Estimates for ideal, clean interfaces

P4/mmm FeNi(100) on P21/m TiS3(10-1) by surrogate r2SCAN+rVV10 (remark: this method failed a lab check: work of separation) → work of separation 2.65 J/m²
TaSb2(001) (C2/m) on top of BaSnO3(110) (Pm-3m) by surrogate r2SCAN+rVV10 (remark: this method failed a lab check: work of separation) → work of separation 3.03 J/m²